crystal, space group, method, vibrational part of the static dielectric constant
tetragonal YbGaAs2, P-4m2, ML-r2SCAN and r2SCAN+rVV10, 5.5
tetragonal HfPo3Se4S4, I-4m2, ML-r2SCAN, 84
tetragonal Hf3Cr4PbO20, I4/mmm, ML-r2SCAN and r2SCAN+rVV10, 9.9
monoclinic CsLaMo2O8, P2/m, ML-r2SCAN, 6.8
InPSe3Te, P1, ML-r2SCAN and r2SCAN+rVV10, 3.43
trigonal LiYW3O8, P3m1, ML-r2SCAN+U and HSE06, 8.7
Li2Ca3Ta2O12, C2/m, ML-r2SCAN, 12.2
triclinic Ac3Mn2V4Ni6Bi3O26, P-1, ML-r2SCAN+U and HSE06, 15.3